Estimated by a model fitted to DFT

formula	functional	remark	result
film of Pt2Si(101) on Ba2CaWO6(110)	ML-r²SCAN+rVV10	this method failed a lab check: work of separation	work of separation (WoS) 1.34 J/m²
film of Ta(110) on ZrTe(11-20)	ML-r²SCAN+rVV10	-	work of separation (WoS) 2.63 J/m²
I4/mcm Zr2Si(001) on C2/m TaAs2(20-1)	ML-r²SCAN+rVV10	-	work of separation (WoS) 3.62 J/m²
film of Zr2InN(0001) on BaZrN2(001)	ML-r²SCAN+rVV10	this method failed a lab check: work of separation	work of separation (WoS) 1 J/m²
Fd-3m Ge(100) on P42/mnm TiO2(100)	ML-r²SCAN+rVV10	-	work of separation (WoS) 0.81 J/m²
film of AlTi4N3(0001) on tetragonal GeO2(101)	ML-r²SCAN+rVV10	this method failed a lab check: work of separation	work of separation (WoS) 5.95 J/m²
Fm-3m ThN(100) on Fd-3m HfMo2(100)	ML-r²SCAN+rVV10	-	work of separation (WoS) 3.65 J/m²
I-42d CdSnAs2(110) on P4/nmm PbBrF(001)	ML-r²SCAN+rVV10	-	work of separation (WoS) 0.29 J/m²
Sb(0001) on SiO2(100) (rutile structure)	ML-r²SCAN+rVV10	this method failed a lab check: a work of adhesion's change between two substrates	interfacial cleavage energy 0.24 J/m²
film of ScPO4(110) on CuCrO2(1-102)	ML-r²SCAN+rVV10	-	work of separation (WoS) 0.98 J/m²
film of IrGe(001) on Ru(0001)	ML-r²SCAN+rVV10	-	work of separation (WoS) 3.65 J/m²
film of NdPt2(100) on V3Ge(100)	ML-r²SCAN+rVV10	-	work of separation (WoS) 3.8 J/m²
film of Cr5B3(101) on SrRuO3(100)	ML-r²SCAN+rVV10	-	work of separation (WoS) 3.57 J/m²
film of YPd3(110) on Li2S(110)	ML-r²SCAN+rVV10	this method failed a lab check: work of separation	work of separation (WoS) 1.64 J/m²
Ni(111)/aluminium diboride-type MgB2(10−11) stack	ML-r²SCAN+rVV10	this method has passed no lab check, and failed one on pairs that react	interfacial cleavage energy 4.08 J/m²
Cu(001) on MoSi-ended Mo3Si(001) (A15 structure)	ML-r²SCAN+rVV10	this method has passed no lab check, and failed one on pairs that react	interfacial cleavage energy 3.4 J/m²
film of LiCl(100) on cubic HfO2(111)	ML-r²SCAN+rVV10	-	work of separation (WoS) 0.36 J/m²
film of AuZn(100) on Tm(0001)	ML-r²SCAN+rVV10	-	work of separation (WoS) 3.58 J/m²
Ba(110)/calcite-type CaCO3(10−14) stack	ML-r²SCAN+rVV10	this method failed a lab check: a work of adhesion's change between two substrates	interfacial cleavage energy 0.54 J/m²
film of Zr5Ge3(0001) on cubic GeTe(111)	ML-r²SCAN+rVV10	this method failed a lab check: work of separation	work of separation (WoS) 2.41 J/m²
film of Tl(10-10) on K2PtCl4(100)	ML-r²SCAN+rVV10	this method failed a lab check: work of separation	work of separation (WoS) 0.25 J/m²
Cu(001)/FeB-type TiB(101) stack	ML-r²SCAN+rVV10	this method has passed no lab check, and failed one on pairs that react	interfacial cleavage energy 3.2 J/m²
I4/mcm W5Si3(100) on Fm-3m ThGe(100)	ML-r²SCAN+rVV10	-	work of separation (WoS) 2.29 J/m²
Zn(0001)/BaO-terminated cubic perovskite-type BaZrO3(001) stack	ML-r²SCAN+rVV10	this method failed a lab check: a work of adhesion's change between two substrates	interfacial cleavage energy 0.79 J/m²
P-3m1 Zr5Te6(10-11) on Fm-3m CaSe(100)	ML-r²SCAN+rVV10	this method failed a lab check: work of separation	work of separation (WoS) 0.33 J/m²
film of FePd(101) on body-centered cubic W(111)	ML-r²SCAN+rVV10	-	work of separation (WoS) 4.47 J/m²
film of ErMg(100) on NaH(100)	ML-r²SCAN+rVV10	this method failed a lab check: work of separation	work of separation (WoS) 0.76 J/m²
film of Sb(0001) on Co2Si(101)	ML-r²SCAN+rVV10	-	work of separation (WoS) 1.98 J/m²
film of Ag(111) on MgWO4(110)	ML-r²SCAN+rVV10	this method failed a lab check: work of separation	work of separation (WoS) 0.48 J/m²
film of Cu6Sn5(100) on RbBr(100)	ML-r²SCAN+rVV10	this method failed a lab check: work of separation	work of separation (WoS) 0.35 J/m²
Pt(001)/V-terminated aluminium diboride-type VB2(0001) stack	ML-r²SCAN+rVV10	this method has passed no lab check, and failed one on pairs that react	interfacial cleavage energy 6.24 J/m²
Sc(0001) on ZrC(110) (rock salt structure)	ML-r²SCAN+rVV10	this method has passed no lab check, and failed one on pairs that react	interfacial cleavage energy 4.24 J/m²